Machine-learning estimates, not calculations

Compound	Symmetry	Case	Theory	Remark	Result
SiC	P63mc	Zn_Si with a neighbouring V_Si [-3], 4H	estimated HSE06	-	migration barrier 3.32 eV
baddeleyite-type HfO2	-	interstitial Li paired with the N_i defect at nearest-neighbour distance	estimated HSE06	shallow levels aren't counted	transition level for 0/-2 relative to the VBM 3.43 eV
GaAs	-	interstitially diffusing C, q = -2, zinc-blende	ML-HSE06	-	migration barrier 1.09 eV
β-Ga2O3	-	Na on the Ga site beside a La_Ga substitution	ML-predicted HSE06	shallow levels aren't counted	ε(-1/-2) − E_V 1.56 eV
bixbyite Y2O3	-	interstitial N with charge +1	ML-predicted HSE06	-	rate-limiting migration barrier 2.04 eV
α-Al2O3	-	Be on Al's site next to interstitial F	surrogate HSE06	-	energy gain upon Be_Al(-1) + F_i(-1) → Be_Al–F_i(-2) -0.24 eV
wurtzite AlN	-	Ti on Al's site next to interstitial Ni	surrogate HSE06	-	binding energy associated with Ti_Al(+1) + Ni_i(0) → Ti_Al–Ni_i(+1) 0.41 eV
monoclinic ZrO2	-	F_O-Cl_i complex	surrogate HSE06	-	binding energy (positive if they attract) (Fermi level at mid-gap) 0.2 eV